Output of a DFT surrogate (not calculations).

crystal & symmetry & case & theory & remark & ionization potential [eV] \\
\hline
SmWO4Cu(001) surface & P-1, No. 2 & from the bulk band edges & ML-HSE & 4f levels left out & 5.33 \\
ordered LiGa0.5Al0.5Se2(120) surface & I-4, No. 82 & from the bulk band edges & ML-r²SCAN & - & 6.39 \\
LiIrF6 & R-3 & (0001) surface, from the bulk band edges & ML-HSE & - & 9.77 \\
CrP2O7(101) surface & Fdd2, No. 43 & from the bulk band edges & ML-HSE & - & 9.83 \\
BaMgPt2O6(10-11) surface & P-31m, No. 162 & from the bulk band edges & ML-HSE & - & 6.41 \\
Tl4GaSi3Te9(12-32) surface & R-3m, No. 166 & from the bulk band edges & ML-r2SCAN+rVV10 & - & 4.94 \\
BaW2CO9(001) surface & P21, No. 4 & from the bulk band edges & ML-r²SCAN & - & 8.12 \\
Pt3Br4N2O21(20-1) surface & P21, No. 4 & from the bulk band edges & ML-r²SCAN & - & 8.17 \\
FrRb2F3(103) surface & Immm, No. 71 & from the bulk band edges & ML-HSE & - & 6.42 \\
ordered Ga0.375Al0.625N(110) surface & I-43m, No. 217 & from the bulk band edges & ML-r²SCAN & - & 6.26 \\
C16H12CoN6Se2(110) surface & C2/c, No. 15 & from the bulk band edges & ML-r2SCAN+rVV10 & - & 5.33 \\
CsN3O4(100) surface & Pca21, No. 29 & from the bulk band edges & ML-HSE & - & 7.42 \\
CsCd4As3(101) surface & P4/mmm, No. 123 & from the bulk band edges & ML-r2SCAN+rVV10 & - & 3.61 \\
C8H16SrO12(010) surface & P-1, No. 2 & from the bulk band edges & ML-HSE & - & 6.89 \\
SnSe(101) surface & Pnma, No. 62 & from the bulk band edges & ML-r2SCAN+rVV10 & - & 4.77 \\
Hf2GeO6(001) surface & P-1, No. 2 & from the bulk band edges & ML-HSE & - & 8.69 \\